- NiGaCrO4 (P4122): ML-r2SCAN+U shifted to the HSE06 gap refractive index along the c axis at 589 nm 2.06
- NaLi2PS4 (I-42m): ML-DFT-r2SCAN estimated band gap with SOC 2.84 eV